Approximate values from a learned model for known or invented materials (not simulated directly):

formula & symmetry & case & theory & remark & result \\
\hline
rhombohedral germanium monosulfide & #160 & calculated at 300 K & ML-r²SCAN & - & κ$_{lat}$ without phonon-isotope scattering 6 W/(m K) \\
orthorhombic TiGe$_{7}$O$_{16}$ & #71 & - & ML-r²SCAN & - & electronic dielectric permittivity ε$_{el}$ (r2SCAN meta-GGA) 4.4 \\
hexagonal VW$_{4}$C$_{5}$ (vanadium tungsten carbide) & #194 & - & ML-r²SCAN & - & predicted band gap E$_{g}$ 0.0 eV \\
amorphous Si59B34P7 oxide & - & - & ML-r2SCAN with HSE06's shift & a learned potential made the glass; this method failed a lab check & predicted Tauc bandgap E$_{g}$ 8.1 eV \\
BaTiO3 & I4/mcm & O vacancy & ML-DD-RSH-CAM & further charges may be stable & (+/0) level relative to the valence band maximum 4.0 eV \\
tetragonal AlZnMgNiSe$_{4}$ & #82 & - & ML-HSE & - & predicted band gap E$_{g}$ 1.8 eV \\
tetragonal CuTi$_{4}$Se$_{8}$ (copper titanium selenide) & #111 & - & ML-r²SCAN & - & bulk modulus 53 GPa \\
trigonal TlKPoF$_{6}$ & #163 & - & ML-r²SCAN & - & predicted band gap E$_{g}$ 4.3 eV \\
a-(ZnO)$_{0.56}$(WO$_{3}$)$_{0.23}$(SiO$_{2}$)$_{0.21}$ & - & - & ML-r2SCAN+rVV10 & a learned potential made the glass & Young's modulus 62 GPa \\
β-Al0.75Ga1.25O3/β-Al1.5In0.5O3 on β-Al0.25Ga1.75O3(001) & - & - & an ML model of a dielectric-dependent hybrid+SOC & this method failed a lab check & valence band step from β-Al$_{1.5}$In$_{0.5}$O$_{3}$ to β-Al$_{0.75}$Ga$_{1.25}$O$_{3}$ 0.2 eV \\
hexagonal AcNi$_{4}$B$_{2}$Ir$_{5}$(0001) surface & #191 & - & ML-r²SCAN & - & work function Φ 4.1 eV \\
PtPbLi4O6 & C2 & - & ML-HSE & - & electronic dielectric constant 4.5 \\
orthorhombic Mn$_{2}$NbTe$_{3}$MoBr$_{4}$O$_{10}$ & #19 & - & ML-r2SCAN+U & - & formation energy per atom -1.6 eV per atom \\
a-Si$_{74}$C$_{26}$ (2.305 g/cc) & - & - & ML-r²SCAN & a learned potential made the glass & ε(0) 17 \\
orthorhombic SrInTePt$_{2}$ & #47 & - & ML-r²SCAN & - & bulk modulus 82 GPa \\
LaSmN2 & P3m1 & - & ML-r²SCAN & - & rigidity modulus 44 GPa \\
orthorhombic intermetallic Cu$_{5}$Pd$_{6}$(010) surface & #71 & - & ML-RPBE & - & work function Φ 4.8 eV \\
tetragonal Ti$_{3}$Sc$_{5}$MgSi$_{3}$B$_{5}$ & #115 & - & ML-r²SCAN & - & room-temperature resistivity 50 μΩ cm \\
1L-arsenene/TaC(100) interface & - & - & ML-r2SCAN+rVV10 with HSE06 band edges & this method failed a lab check & E$_{c}$ − E$_{F}$ at the interface 0.3 eV \\
amorphous Si70Sc17Y13 oxynitride with 30% N & - & - & ML-r²SCAN & a learned potential made the glass & predicted band gap including tail states 3.4 eV \\
hexagonal intermetallic LuCo$_{3}$Al$_{2}$(20$\bar{2}$1) surface & #191 & - & ML-r²SCAN & - & surface energy σ 2.0 J/m^2 \\
a-TeO$_{0.8}$N$_{0.8}$ & - & - & ML-r2SCAN with HSE06's shift & a learned potential made the glass; this method failed a lab check & predicted Tauc bandgap E$_{g}$ 2.4 eV \\
hexagonal Ba$_{3}$As$_{2}$Te & #189 & - & ML-r²SCAN & - & rigidity modulus 18 GPa \\
cubic LaAlO$_{3}$(110) on hexagonal CdS(10$\bar{1}$0) & - & - & ML-r2SCAN+rVV10 with HSE06 band edges & - & valence band step from CdS to LaAlO$_{3}$ -1.2 eV \\
Fm-3m Pt(110) on Pnma GeSe(100) & - & - & ML-r2SCAN+rVV10 with HSE06 band edges & this method failed a lab check & E$_{c}$ − E$_{F}$ at the interface 0.6 eV \\
hexagonal strontium oxide & #194 & point defect V$_{\mathrm{Sr}}^{0}$, under strontium-rich conditions & ML-r²SCAN & - & defect formation energy 7.6 eV \\
La2Fe14B & P42/mnm & (101) surface & ML-r²SCAN & - & ΔE_H$_{2}$O* (r2SCAN) -0.8 eV \\
orthorhombic Cs$_{2}$PdSe$_{2}$ (cesium palladium selenide) & #71 & - & ML-HSE & - & electronic dielectric constant 5.5 \\
monoclinic Zr$_{6}$MgSb$_{3}$C$_{8}$ & #6 & - & ML-r²SCAN & - & rigidity modulus 69 GPa \\
hexagonal Nb$_{3}$Sn$_{2}$HS$_{6}$ & #193 & - & ML-HSE & - & predicted band gap E$_{g}$ 0.0 eV \\
argyrodite Ag$_{8}$GeS$_{6}$ & - & point defect Al$_{\mathrm{Ge}}$ & ML-HSE & further charges may be stable & (0/-) level relative to the valence band maximum 0.0 eV \\
amorphous Si69Al16B15 oxynitride with 40% N & - & - & ML-r2SCAN+rVV10 & a learned potential made the glass & density 2.6 g/cm^3 \\